ML-r2SCAN+U predicts that MnInO(AsO4) (C2/c) has an effective mass (holes) of 7.5 m_e.

ML-r2SCAN+U predicts that CaMg30CoO32 (P4/mmm) has an effective mass (holes) of 15.8 m_e.

ML-r2SCAN meta-GGA gives SmHfO3Cl (P-1) an effective mass (holes) of 3.15 m_e.

ML-r2SCAN+rVV10 gives O12H15N3S (P-1) an effective mass (holes) of 30.1 m_e.

ML-r2SCAN+rVV10 gives La2H6C2O (C2/m) an effective mass (holes) of 1.46 m_e.

ML-r2SCAN meta-GGA predicts that Na3Ac6Tl2In3O18 (P2_1) has an effective mass (holes) of 1.70 m_e.

ML-r2SCAN+rVV10 predicts that C14H11NO (P2_1) has an effective mass (holes) of 7.5 m_e.

ML-r2SCAN meta-GGA gives Mg2Mn2Ag3AsO10 (P6_3/mcm) an effective mass (holes) of 3.09 m_e.

ML-r2SCAN+rVV10 predicts that Ca3SnBr7Cl (Cc) has an effective mass (holes) of 2.34 m_e.

ML-r2SCAN meta-GGA gives Rb2Zn3H8 (C2/m) an effective mass (holes) of 1.37 m_e.

ML-r2SCAN meta-GGA predicts that Sr3SeO6 (R-3) has an effective mass (holes) of 4.9 m_e.

ML-r2SCAN+U predicts that Li4HfSnO6 (P4_2/mcm) has an effective mass (holes) of 2.07 m_e.